ML-hybrid DFT (HSE06) gives HgIn2GeP4 in I-4, no. 82 a predicted Eg of 1.06 eV.
ML-hybrid DFT (HSE06) gives Co2NbO3 in P21/m, no. 11 a predicted Eg of 0.06 eV.